{"formula": "Zr7O10(SbO)F9", "sg": "P3c1", "xc": "ML-hybrid DFT (HSE06)", "estimated bandgap energy [eV]": 4.70}
{"formula": "VCu2PdRh", "sg": "P4mm, tetragonal", "xc": "ML-DFT (r2SCAN)", "bulk elastic modulus [GPa]": 189}
{"formula": "NdIrTe (100) surface", "sg": "F-43m, cubic", "xc": "ML-r2SCAN+rVV10", "electron work function [eV]": 3.64}
{"formula": "indium gallium tungsten oxide glass (Ga/(In+Ga+W) = 0.37, W/(In+Ga+W) = 0.1)", "xc": "ML-r2SCAN+rVV10", "remark": "a learned potential made the glass", "dens. [g/cc]": 6.40}
{"formula": "amorphous SiO2/HfO2 stack with an oxide layer whose cations are 75% aluminum and 25% germanium", "xc": "ML-DFT (r2SCAN)", "remark": "a learned potential made the glass; this method failed a lab check; the HfO2 is largely crystalline", "ΔV_T [V]": 0.176}
{"formula": "Mg2(PO4)F", "sg": "P-1, triclinic", "xc": "ML-r2SCAN+U", "estimated bandgap energy [eV]": 6.21}
{"formula": "Ti9O2Bi4 (201) surface", "sg": "P4/mbm, tetragonal", "xc": "ML-DFT (r2SCAN)", "surface energy γ [J/m2]": 0.83}
{"formula": "In0.1875Ga0.8125As/In0.5625Al0.4375P on GaAs(110)", "xc": "ML-HSE06 + spin-orbit coupling", "remark": "this method failed a lab check", "conduction-band edge of the second layer above that of the first layer [eV]": 0.30}
{"formula": "Na2WS4", "sg": "C2/c, monoclinic", "xc": "ML-DFT (r2SCAN)", "bulk elastic modulus [GPa]": 18.4}
{"formula": "Sc3W8C9", "sg": "F222, orthorhombic", "xc": "ML-DFT (PBEsol)", "E_form [eV/atom]": -0.32}
{"formula": "Bi2TeO6 (010) with a NdAlO3 (11-20) overlayer", "xc": "ML-r2SCAN+rVV10", "remark": "this method failed a lab check", "work of separation per unit area [J/m2]": 2.28}
{"formula": "NaCuSnTeSe", "sg": "Pnma, orthorhombic", "xc": "ML-DFT (r2SCAN)", "m_e* [mₑ]": 0.35}
{"formula": "Os (10-10)/1L WSSe (Se side down) junction", "xc": "ML-r2SCAN+rVV10 with HSE06 band edges", "remark": "this method failed a lab check", "electron injection barrier [eV]": 1.01}
{"formula": "Pd (100)/1L HfSe2 junction", "xc": "ML-r2SCAN+rVV10", "work per unit area to rigidly separate the interface [J/m2]": 1.36}
{"formula": "In in Au at 750 K", "xc": "ML-DFT (r2SCAN)", "free energy change per solute atom on segregation from the bulk to grain boundaries [eV]": -0.24}
{"formula": "β-W", "case": "dilute Sn solute", "xc": "ML-DFT (r2SCAN)", "heat of solution ΔH_sol from the pure element [eV]": 1.64}